{"formula": "amorphous yttrium lanthanum oxynitride (La/(Y+La) = 0.43, N/(N+O) = 0.06)", "xc": "ML-r2SCAN with HSE06's shift", "remark": "a learned potential made the glass; this method failed a lab check", "predicted Tauc band gap [eV]": 3.72}